Machine-learning estimates, not calculations

surrogate HSE06 gives Zn occupying one Si site in the first coordination shell of one Hf atom in place of a host Si atom in α-quartz SiO2 (remark: shallow levels aren't counted) a ε(-1/-2) − E_V of 3.13 eV. surrogate HSE06 gives the Al_Zr-N_i complex in monoclinic ZrO2 (remark: shallow levels aren't counted) a +4/+2 thermodynamic level (from VBM) of 0.58 eV. ML-HSE06 gives the Mg_Mo-Ti_Mo complex in molybdenite (MoS2) (P63/mmc) (remark: shallow levels aren't counted) an energy of the 0/-1 transition above the valence band top of 0.03 eV. ML-predicted HSE06 predicts that the Au_Si-Ti_Si complex in 4H-SiC (remark: shallow levels aren't counted) has an energy of the +1/0 transition above the valence band top of 0.09 eV. surrogate HSE06 predicts that a nearest-neighbor pair of a missing O atom and N at an O site in polar orthorhombic HfO2 (remark: shallow levels aren't counted) has a transition level for +7/+5 relative to the VBM of 0.78 eV. surrogate HSE06 gives an extra Fe atom between lattice sites directly beside an extra Be atom between lattice sites in diamond cubic Si (Fd-3m) (remark: shallow levels aren't counted) a +1/0 level, VBM-referenced of 0.85 eV. ML-estimated HSE06 gives the Hf_In-S_O pair in bixbyite In2O3 (remark: shallow levels aren't counted) a +7/+5 charge-state transition energy above the VBM of 0.52 eV. estimated HSE06 gives a nearest-neighbor pair of an iron atom at an interstitial site and phosphorus substituting for oxygen in β-Ga2O3 (C2/m) (remark: shallow levels aren't counted) a transition level above valence band (+2/+1) of 1.91 eV. surrogate HSE06 gives Zn on the Be sublattice in the first coordination shell of one Be atom in an interstitial position in wurtzite BeO (P63mc) (remark: shallow levels aren't counted) a ε(-2/-4) referenced to the valence band edge of 9.45 eV. ML-HSE06 gives a K_i interstitial beside interstitial Co in α-Al2O3 (remark: shallow levels aren't counted) a (+3/+2) level measured from the valence band maximum of 2.9 eV. ML-HSE06 gives Sr on Ge's site next to interstitial vanadium (V, which isn't a vacancy) in rutile GeO2 (P42/mnm) (remark: shallow levels aren't counted) a transition level above valence band (+1/0) of 2.85 eV. ML-estimated DFT-HSE06 predicts that a Mn-on-Al substitution next to vanadium at an interstitial site in w-AlN (remark: shallow levels aren't counted) has a transition level above valence band (+2/+1) of 1.9 eV. ML-estimated HSE06 gives interstitial C next to interstitial H in beta-Si3N4 (P63/m) (remark: shallow levels aren't counted) a -1/-3 level relative to the VBM of 5.32 eV. ML-estimated HSE06 gives a K atom occupying a W site beside Al substituting for W in 2H-WSe2 (P63/mmc) (remark: shallow levels aren't counted) a ε(0/-1) referenced to the valence band edge of 0.37 eV. estimated HSE06 predicts that the Y_Mg-H_i pair in MgO (Fm-3m) (remark: shallow levels aren't counted) has a ε(+2/0) referenced to the valence band edge of 4.11 eV. ML-HSE06 gives the As_Ge substitutional defect with one N atom in an interstitial position as its nearest neighbour in diamond-cubic Ge (remark: shallow levels aren't counted) a location of ε(+1/0) above the valence band edge of 0.07 eV.